Ir₄Si₅(100) [P2₁/m] deposited on BaSnO₃(100) [Pm3̄m]; ML-r2SCAN+rVV10 (remark: this method failed a lab check); interfacial work of separation 2.84 J m-2
MoRh3 on 4H-SiC(0001); ML-r2SCAN with HSE06 band edges (remark: this method failed a lab check); n-type barrier height 1.85 eV
GdSc15O24 (C2), interstitial Sc, in the growth that favours it most; ML-r2SCAN with HSE06 band edges (remark: further charges may be stable); formation energy (E_F = E_g/2) -1.65 eV
CaGdMgNbO₆ (Pc); ML-DFT-r2SCAN; bulk modulus 158 GPa
Sr₂Tl₂O₂S₃ (C2/m); ML-r2SCAN+rVV10; bulk modulus 50.8 GPa
ScAg contact on Ge(111); ML-r2SCAN with HSE06 band edges (remark: this method failed a lab check); n-type barrier height 0.31 eV
H6SiC3ONF5 (Pnma); ML-DFT-r2SCAN; bulk modulus 13.0 GPa
TaN(101̄1) [P6̄2m] deposited on HfTe₂(0001) [P3̄m1]; ML-r2SCAN+rVV10 (remark: this method failed a lab check); interfacial work of separation 0.84 J m-2
ordered CaSe₀.₅S₀.₅ (Pmc2₁), S_Se–Se_S double antisite, charge: 0; ML-r2SCAN+rVV10; formation energy of a close antisite pair -0.07 eV
BP(110) [F4̄3m] deposited on Co₂FeSi(110) [Fm3̄m]; ML-r2SCAN+rVV10 (remark: this method failed a lab check); interfacial work of separation 3.12 J m-2
BaGe₂NbN₅ (Pna2₁); ML-DFT-r2SCAN; static k value 17.3
(010) Mg₂SeF₈ surface (I222), from the bulk band edges; ML-DFT-HSE06; ionization potential (IP) 9.43 eV